Machine-learning estimates, not calculations

Q: What does surrogate r2SCAN+rVV10 give for Fm-3m PbF2(110) on F-43m ZnTe(110)?
A: The work per unit area to separate the interface into two free surfaces is 0.64 J/m^2.